Properties predicted by machine learning for possibly hypothetical materials (not simulated directly):

Calculations on LaScIn2Ga2 (P-3m1, no. 164) with ML-r²SCAN yield a bulk modulus B of 67 GPa.
With ML-r²SCAN, we obtain for Pd2MnAl (I4/mmm) a plasma energy ħω_p of 6.0 eV.
Calculations on the interface between Ta and HfSiO4, interfacial oxygen 2 nm⁻² with ML-r²SCAN (remark: a learned potential made the glass) yield a work of adhesion Wad for rigid separation of 2.2 J/m².
With ML-r²SCAN with HSE06's shift, we obtain for amorphous Ge52Pb31Si17 oxide (remark: a learned potential made the glass; this method failed a lab check) a predicted optical band gap (Tauc) of 4.3 eV.